Formula; Method; Result
LaLuO3(100)/trigonal Si3N4(10-10) interface; ML-r2SCAN+rVV10 with HSE06 band edges; hole barrier from LaLuO3 into Si3N4 -1.66 eV
SrSe(100)/LaNbO4(110) interface; ML-r2SCAN+rVV10 with HSE06 band edges; hole barrier from SrSe into LaNbO4 2.10 eV